Surrogate-model predictions

| Formula | Functional | Remark | Result |
|---|---|---|---|
| hexagonal Tc(0001) deposited on D88 Ti5Si3(0001) | ML-estimated r2SCAN+rVV10 | - | interface separation energy 4.92 J m⁻² |
| cubic Ir(100) deposited on half-Heusler YPtSb(100) | ML-estimated r2SCAN+rVV10 | this method failed a lab check: work of separation | interface separation energy 3.1 J m⁻² |
| Pbam Y4C5(110) on Fd-3m Y2Ti2O7(100) | ML-estimated r2SCAN+rVV10 | this method failed a lab check: work of separation | interface separation energy 1.86 J m⁻² |
| monoclinic Ni5Ge3(100) deposited on cubic Cu3Au(110) | ML-estimated r2SCAN+rVV10 | - | interface separation energy 3.09 J m⁻² |
| P4/mmm FePt(100) on I-43d Bi4Ge3O12(110) | ML-estimated r2SCAN+rVV10 | this method failed a lab check: work of separation | interface separation energy 1.59 J m⁻² |
| cubic TiC(100) deposited on orthorhombic Ca2Sn(100) | ML-estimated r2SCAN+rVV10 | this method failed a lab check: work of separation | interface separation energy 1.01 J m⁻² |
| cubic AuZn(111) deposited on CsCl-type TiTc(110) | ML-estimated r2SCAN+rVV10 | - | interface separation energy 3.47 J m⁻² |
| cubic Fe(100) deposited on cubic Ba2MgWO6(100) | ML-estimated r2SCAN+rVV10 | this method failed a lab check: work of separation | interface separation energy 3.14 J m⁻² |
| P-3m1 MgI2(0001) on P-31m PbSb2O6(10-11) | ML-estimated r2SCAN+rVV10 | - | interface separation energy 0.25 J m⁻² |
| tetragonal Co2B(101) deposited on fcc Cu(100) | ML-estimated r2SCAN+rVV10 | - | interface separation energy 3.66 J m⁻² |
| tetragonal TaMoN(001) deposited on trigonal TiSe2(0001) | ML-estimated r2SCAN+rVV10 | - | interface separation energy 1.36 J m⁻² |
| hexagonal Pt2Ge(10-10) deposited on rutile-type RuO2(100) | ML-estimated r2SCAN+rVV10 | - | interface separation energy 1.58 J m⁻² |
| Pm-3m TiRe(110) on C2/m SrBi2O4(100) | ML-estimated r2SCAN+rVV10 | this method failed a lab check: work of separation | interface separation energy 1.52 J m⁻² |
| Pt3Sn(111) on top of Co2Si-type Ni2Si(101) | ML-estimated r2SCAN+rVV10 | this method has passed no lab check, and failed one on pairs that react | work of interfacial separation per unit area 3.36 J m⁻² |
| rutile-type RuO2(110) deposited on trigonal CuScS2(11-20) | ML-estimated r2SCAN+rVV10 | this method failed a lab check: work of separation | interface separation energy 1.86 J m⁻² |
| R-3m Sr2NI(10-14) on Immm Sr2PdO3(001) | ML-estimated r2SCAN+rVV10 | - | interface separation energy 0.89 J m⁻² |
| P21/m Ir4Si5(100) on Pbam Pb3O4(110) | ML-estimated r2SCAN+rVV10 | this method failed a lab check: work of separation | interface separation energy 2.5 J m⁻² |
| cubic ZrRh3(111) deposited on cubic InSb(111)A | ML-estimated r2SCAN+rVV10 | this method failed a lab check: work of separation | interface separation energy 2.58 J m⁻² |
| spinel ZnCr2O4(100) deposited on cubic RbAu(100) | ML-estimated r2SCAN+rVV10 | - | interface separation energy 1.83 J m⁻² |
| monoclinic TaSb2(10-1) deposited on cubic Laves phase YPt2(111) | ML-estimated r2SCAN+rVV10 | - | interface separation energy 2.36 J m⁻² |
| Fd-3m NdPt2(100) on R-3m CdCN2(01-12) | ML-estimated r2SCAN+rVV10 | this method failed a lab check: work of separation | interface separation energy 1.52 J m⁻² |
| rhombohedral MoB2(10-14) deposited on hexagonal Ru7B3(10-10) | ML-estimated r2SCAN+rVV10 | - | interface separation energy 4.11 J m⁻² |
| rhombohedral TlBiS2(10-14) deposited on orthorhombic ThSe2(101) | ML-estimated r2SCAN+rVV10 | - | interface separation energy 0.66 J m⁻² |
| hexagonal Zr5Si3(10-10) deposited on face-centered cubic Au(111) | ML-estimated r2SCAN+rVV10 | - | interface separation energy 3.76 J m⁻² |
| cubic YSe(100) deposited on hexagonal VB2(10-11) | ML-estimated r2SCAN+rVV10 | - | interface separation energy 2.04 J m⁻² |
| Pm-3m YAg(110) on Pm-3m BaSnO3(100) | ML-estimated r2SCAN+rVV10 | this method failed a lab check: work of separation | interface separation energy 3.39 J m⁻² |
| Fm-3m Cu(111) on R-3m RbLaSe2(0001) | ML-estimated r2SCAN+rVV10 | this method failed a lab check: work of separation | interface separation energy 0.35 J m⁻² |
| rhombohedral Al2O3(01-12) deposited on trigonal BeF2(10-10) | ML-estimated r2SCAN+rVV10 | - | interface separation energy 2.43 J m⁻² |
| Ca(001) on top of wurtzite-type GaN(11−20) | ML-estimated r2SCAN+rVV10 | this method failed its lab check | work of interfacial separation per unit area 1.98 J m⁻² |
| cubic Ir(100) deposited on tetragonal WSi2(001) | ML-estimated r2SCAN+rVV10 | - | interface separation energy 5.36 J m⁻² |
| Pt3Sn(111) on top of Ga2O3(100) (β-gallia type) | ML-estimated r2SCAN+rVV10 | this method failed a lab check: a work of adhesion's change between two substrates | work of interfacial separation per unit area 0.7 J m⁻² |
| orthorhombic P2O5(100) deposited on cubic Sc2O3(110) | ML-estimated r2SCAN+rVV10 | - | interface separation energy 0.61 J m⁻² |